AlₓGa₁₋ₓN (x = 0.9375)/InₓGa₁₋ₓN (x = 0.375), strained to GaN (0001)
functional: ML-HSE06+SOC
remark: this method failed a lab check
CBO (In₀.₃₇₅Ga₀.₆₂₅N relative to Al₀.₉₃₇₅Ga₀.₀₆₂₅N): -1.58 eV

AgMg(110)/Sn-terminated orthorhombic perovskite-structured SrSnO₃(010)
functional: ML-r²SCAN+rVV10 with HSE06 band edges
Φ_Bn: 0.26 eV

trigonal La₂Pd₆B (#164)
functional: ML-r2SCAN
ω_p: 3.64 eV

Au(100) (Fm-3m) deposited on In₄Sn₃O₁₂(01-1) (P-1)
functional: ML-r²SCAN+rVV10 with HSE06 band edges
remark: this method failed a lab check
Φ_Bn: 0.04 eV

TiCo3Ga2 (P4/mmm)
functional: ML-r2SCAN
B_0: 170 GPa

La-doped hcp-Co at 700 K
functional: ML-r2SCAN
Gibbs free energy of grain boundary segregation: -1.80 eV

monoclinic MgZn₁₆Hg₇Se₈S₄₈ (#3)
functional: ML-r²SCAN+U and HSE06
high-frequency dielectric constant: 5.77

a-Si₀.₇Ba₀.₁₆Y₀.₁₄O₀.₉₆N₀.₅₄
functional: ML-r2SCAN
remark: a learned potential made the glass
predicted band gap including tail states: 3.38 eV